Calculated results with some random noise added

MgO (Fm-3m), sodium substituting for magnesium beside a Li_Mg substitution | approximate HSE06 | charge-neutral pair binding energy: 0.33 eV
monoclinic ZrO2 (P21/c), Ca_Zr-Sc_Zr complex | approximate HSE06 | binding energy (positive if they attract) (Fermi level at mid-gap): -0.15 eV
silicon, C_Si-Cr_i pair | approximate HSE06 | pair binding energy (C_Si(0) + Cr_i(+1) → C_Si–Cr_i(+1)): -0.83 eV
bixbyite In2O3, Si on In's site next to a vacancy of In | approximate HSE06 | energy released by the reaction Si_In(+1) + v_In(-3) → Si_In–v_In(-2): 1.44 eV
zinc-blende InP (F-43m), complex of O in place of one P atom and S replacing a P atom | approximate HSE06 | binding energy of the complex formed via O_P(+1) + S_P(+1) → O_P–S_P(+2): 0.34 eV
monoclinic HfO2, single Si atom replacing Hf and a single O interstitial side by side | approximate HSE06 (remark: some electrons of Si_Hf–O_i(-4) may be the host's own; Si_Hf–O_i(-4) may not be converged; some electrons of Si_Hf(-2) may be the host's own) | binding energy (positive if they attract) (Fermi level at the conduction band's bottom): -0.07 eV
2H-AlN, S_N-V_N pair | approximate HSE06 | binding energy of the complex formed via S_N(+1) + v_N(-1) → S_N–v_N(0): 0.99 eV
rutile SnO2, Ga atom occupying a Sn site next to an O vacancy | approximate HSE06 | binding energy (positive if they attract) (Ga_Sn(-1) + v_O(+2) → Ga_Sn–v_O(+1)): 1.51 eV
HfSiO4 (I41/amd), substitutional B on the Si site paired with substitutional La on the Hf site at nearest-neighbour distance | approximate HSE06 | fixed-charge binding energy (q = 0): 1.64 eV
orthorhombic Si2N2O, nearest-neighbor pair of a vacant O site and F at an O site | approximate HSE06 (remark: the host may rearrange around F_O(0)) | binding energy (positive if they attract) (between neutral defects): -0.81 eV
low quartz (SiO2), P on Si's site next to a vacancy of O | approximate HSE06 | defect-pair binding energy for P_Si(0) + v_O(0) → P_Si–v_O(0): 1 eV
wurtzite GaN, S on the N site beside As in place of one N atom | approximate HSE06 | charge-neutral pair binding energy: 0.37 eV
zinc-blende SiGe, nearest-neighbour pair of substitutional Sb on the Si site and one O atom in an interstitial position, an ordered alloy | approximate HSE06 | binding energy in the neutral charge state: 0.11 eV
rutile GeO2, As substituting for Ge paired with As substituting for Ge at nearest-neighbour distance | approximate HSE06 | reaction energy gain for As_Ge(-1) + As_Ge(+1) → As_Ge–As_Ge(0): 0.66 eV
ZnTe (F-43m), vacancy of Zn next to a vacancy of Zn | approximate HSE06 (remark: the host may rearrange around v_Zn–v_Zn(0); v_Zn–v_Zn can rearrange into a lower defect) | binding energy for all-neutral constituents: 0.78 eV
CuAu-I ordered InGaAs2 (P-4m2), first-neighbour pair formed by Te substituting for As and the S_As substitutional defect, an ordered alloy | approximate HSE06 | binding energy (positive if they attract) (between neutral defects): -0.07 eV
Hf0.5Zr0.5O2 in hafnia's polar orthorhombic form, with Hf and Zr in alternate (001) planes, carbon replacing an oxygen atom next to titanium replacing a hafnium atom | approximate HSE06 (remark: the host may rearrange around C_O–Ti_Hf(+6); C_O–Ti_Hf(+6) may not be converged; the host may rearrange around C_O(+6); C_O(+6) may not be converged; the host may rearrange around Ti_Hf(+2)) | binding energy (positive if they attract) (Fermi level at the host's own trapped hole's level): 0.78 eV
α-Al2O3, V_Al-V_O pair | approximate HSE06 (remark: v_Al can rearrange into a lower defect) | binding energy (positive if they attract) (between neutral defects): 7.17 eV
beta-Ga2O3, one Fe atom in place of a host Ga atom and the N-on-O substitution side by side | approximate HSE06 | binding energy of the -1 complex: -0.21 eV
cubic BN, carbon replacing a nitrogen atom next to magnesium replacing a boron atom | approximate HSE06 | binding energy (positive if they attract) (C_N(0) + Mg_B(-1) → C_N–Mg_B(-1)): 0.9 eV
alpha-Ge, C at a site normally held by Ge in the first coordination shell of Bi on the Ge sublattice | approximate HSE06 | charge-conserving binding energy for Bi_Ge(+1) + C_Ge(0) → Bi_Ge–C_Ge(+1): -0.11 eV
4H-SiC, S occupying one C site immediately neighbouring the O_i defect | approximate HSE06 | binding energy (attraction positive) for S_C(+2) + O_i(-2) → S_C–O_i(0): 2.02 eV
zinc-blende GaAs, substitutional Se on the As sublattice next to a vacant Ga site | approximate HSE06 (remark: v_Ga can rearrange into a lower defect) | fixed-charge binding energy for Se_As(+1) + v_Ga(-2) → Se_As–v_Ga(-1): 1.09 eV
hexagonal La2O3, Hf on the La site next to a Si atom occupying a La site | approximate HSE06 (remark: the host may rearrange around Hf_La–Si_La(+4)) | binding energy (attraction positive) for Hf_La(+1) + Si_La(+1) + 2 h⁺ → Hf_La–Si_La(+4): 0.77 eV